Surrogate-model predictions for possibly hypothetical materials (not simulated directly):

When AlGaNi6S2 [P3m1] is calculated with ML-r²SCAN, the modulus of rigidity is 43.3 GPa.
We ran ML-r²SCAN on PbZrO4 [I41md] and found that its ε(0) is 27.2.
When Ba3CaInSi5Ru6 [P4/n] is calculated with ML-r²SCAN, the B0 is 62 GPa.
We ran ML-r2SCAN+rVV10 on monolayer PtSe2 on ZrSiTe and found that its work of adhesion W_adh for rigid separation is 0.27 J/m2.
We ran ML-r²SCAN on Ta6Zn3GeB3 [P-1] and found that its plasma frequency is 3.03 eV.
When CaYRe4B4 [P4/mmm] is calculated with ML-r²SCAN, the predicted E_gap is 0.00 eV.
When Ba3Fe2Ge4O14 [C2] is calculated with ML-r2SCAN+U and HSE06, the ion-clamped dielectric constant is 3.46.
We ran ML-r²SCAN on a (061)-oriented CdCu2O3 surface [Cmmm] (from the bulk band edges) and found that its IP is 5.02 eV.